rhombohedral Ce3LaK4S8 in No. 166, F_{S} defect | ML-hybrid DFT (HSE06) (remark: further charges may be stable) | charge-state transition level (+/0) referenced to the VBM: 2.2 eV